Rough figures, taken from calculations and perturbed at random

Calculations on interstitial manganese (Mnᵢ) diffusion in hexagonal boron nitride (P6₃/mmc) (q = 0, unpaired electrons: 3) with approximate DFT (r2SCAN) yield a migration barrier within the (0 0 1) plane of 0.51 eV.
With approximate DFT (r2SCAN), we obtain for diffusion of silicon-site tin via silicon vacancies in 3C-silicon carbide (F4̄3m) (q = -1, unpaired electrons: 1) (remark: The final single points moved r2SCAN's barrier by -0.13 eV, so it depends on the k-points, or on which electronic state a run finds; At the lowest form or the saddle a carrier is only weakly bound, and spreads over much of the supercell) a migration barrier for 3D diffusion of 4.34 eV.
With approximate hybrid DFT (HSE06), we obtain for interstitial tin (Snᵢ) diffusion in hexagonal lanthanum(III) oxide (P3̄m1) (q = 0) a migration barrier within the (0 0 1) plane of 0.55 eV.
With approximate hybrid DFT (HSE06), we obtain for diffusion of carbon-site bismuth via carbon vacancies in diamond-cubic carbon (Fd3̄m) (q = -1) (remark: r2SCAN's barrier changed by -0.99 eV from the smaller supercell to the larger, so it may not be converged in the cell's size) a migration barrier for 3D diffusion of 10.69 eV.
Calculations on Ge migration by the vacancy mechanism in Ga2O3 (C2/m) (β-phase, on Ga's site, paired with a vacancy of Ga, charge -2) with approximate DFT (r2SCAN) yield an E_mig along [0 1 0] of 2.47 eV.
Calculations on interstitial chromium (Crᵢ) diffusion in orthorhombic disilicon dinitride oxide (Cmc2₁) (q = +2, unpaired electrons: 4) with approximate hybrid DFT (HSE06) yield an E_mig along [0 0 1] of 0.67 eV.
Calculations on interstitial platinum (Ptᵢ) diffusion in bulk 2H-tungsten diselenide (P6₃/mmc) (q = 0) with approximate hybrid DFT (HSE06) yield a migration barrier within the (0 0 1) plane of 1.08 eV.
With approximate DFT (r2SCAN), we obtain for diffusion of hafnium-site silicon via hafnium vacancies in monoclinic hafnium dioxide (P2₁/c) (q = -4) an E_mig along [1 1̄ 1̄] of 5.56 eV.
Calculations on interstitial fluorine (Fᵢ) diffusion in bixbyite scandium(III) oxide (Ia3̄) (q = -1) with approximate DFT (r2SCAN) yield a migration barrier for 3D diffusion of 2.15 eV.
Calculations on interstitial tantalum (Taᵢ) diffusion in rhombohedral lanthanum aluminum oxide (R3̄c) (q = +2, unpaired electrons: 1) with approximate DFT (r2SCAN) yield a migration barrier for 3D diffusion of 1.63 eV.
Calculations on Pd migration by the interstitial mechanism in SnO (P4/nmm) (tetragonal, charge 0) with approximate DFT (r2SCAN) yield a migration barrier within the (0 0 1) plane of 1.13 eV.
With approximate DFT (r2SCAN), we obtain for interstitial nickel (Niᵢ) diffusion in rhombohedral lithium tantalate (R3c) (q = +2, unpaired electrons: 2) a migration barrier within the (0 0 1) plane of 1.86 eV.
Calculations on interstitial platinum (Ptᵢ) diffusion in zinc-blende cadmium telluride (F4̄3m) (q = 0) with approximate hybrid DFT (HSE06) yield a migration barrier for 3D diffusion of 0.51 eV.
With approximate DFT (r2SCAN), we obtain for interstitial germanium (Geᵢ) diffusion in θ-aluminium oxide (C2/m) (q = 0) an E_mig along [0 1 0] of 0.64 eV.
With approximate hybrid DFT (HSE06), we obtain for interstitial hafnium (Hfᵢ) diffusion in bixbyite indium sesquioxide (Ia3̄) (q = +4) (remark: In r2SCAN a form with the displaced host atom further from the guest, or the host further rearranged, lies up to 0.9 eV below the lowest compact form) a migration barrier for 3D diffusion of 1.05 eV.
Calculations on interstitial cobalt (Coᵢ) diffusion in α-quartz germanium oxide (P3₁21) (q = +2, unpaired electrons: 3) with approximate DFT (r2SCAN) yield an E_mig along [0 0 1] of 0.02 eV.